To the reader: each result here is what a machine-learned model estimates the named functional would give, not a calculation or measurement. Some random noise has been added.

The ML-predicted DFT-HSE06 data give the binding energy (positive if they attract) (between neutral defects) for the Hf–Au complex (Hfᵢ–Au_Ge) in Ge as 2.1 eV.
The predicted E$_b$ for neutral pair from neutral constituents (isolated defects minus complex) for a pair made of a tantalum substitutional on aluminum and a chlorine substitutional on oxygen in rhombohedral LAO, using ML-predicted DFT-HSE06, is -0.8 eV.
ML-predicted DFT-HSE06 puts the Eb (isolated defects minus complex) for neutral pair from neutral constituents for a complex of an O-site vacancy and Ti-site Ni in rutile TiO₂ (P4₂/mnm) at 3.43 eV.
For Ti-terminated Ti₅Si₃(0001) (Mn5Si3 structure) covered first with 8.4 atoms of H per square nanometre and then with Ag(001) (remark: this method has passed no lab check, and failed one on pairs that react), we find the ML-predicted r2SCAN+rVV10 relaxed work of separation (cost per unit area of detaching the film, with the impurity on the more favourable face) to be 1.7 J m-2.
For reference, the ML-predicted DFT-HSE06 pair binding energy for neutral pair from neutral constituents (energy released on pairing) for Se on O's site next to interstitial Nb in tetragonal SrTiO3 (I4/mcm) is 0.71 eV.
Property: pairing energy (neutral pair from neutral constituents, energy cost of separating the pair); system: a complex of a Na interstitial and a W interstitial in 4H-silicon carbide (P6<sub>3</sub>mc, hexagonal); ML-predicted DFT-HSE06 value: about 2.3 eV.
If you need the interfacial work of separation (both surfaces relaxed, impurity retained by the one that binds it more strongly) for Ir(111) on MoB₂(101̄4) (rhombohedral MoB₂ structure) with Al at an areal density of 11.4 nm^-2 trapped beneath the film (remark: not checked against measurements), ML-predicted DFT-r2SCAN gives about 2.9 J m-2.
We consider the hafnium–vacancy pair in α-Ge, for which the ML-predicted DFT-HSE06 pair binding energy (positive = bound) for neutral pair from neutral constituents is 2.2 eV.
Here the energy of segregation (dopant at the optimal interface site minus dopant in the semiconductor) for the LaSi/Ge(001) interface with substitutional Al on the Ge site (remark: an idealized interface) is given by ML-predicted DFT-r2SCAN as -0.86 eV.
The binding energy (positive if they attract) (between neutral defects) that ML-predicted DFT-HSE06 assigns to a defect pair of an In vacancy and Re at the In position (V(In)–Re(In)) in CuAu-I ordered In0.5Ga0.5As (P-4m2, an ordered alloy) is 0.4 eV.
For reference, the ML-predicted DFT-HSE06 E_bind for neutral defects (> 0 is attractive) for Cl on O's site next to Si on O's site in Cu2O (Pn-3m) is 2.38 eV.
The ML-predicted DFT-HSE06 association energy (neutral defects, positive means attraction) for a magnesium substitutional paired with a hafnium interstitial in Si is 2.28 eV.
The binding energy of the complex (positive = bound) for neutral defects for a C-on-Cu substitution adjacent to the Mo interstitial in cuprite Cu$_2$O, according to ML-predicted DFT-HSE06, is 2.93 eV.
For a system consisting of a vacancy whose nearest neighbours include three S in diamond-cubic Ge (Fd-3m) after capturing a single S interstitial, the ML-predicted DFT-HSE06 capture energy (drop in energy on adding one neutral interstitial to the neutral cluster) is 2.2 eV.
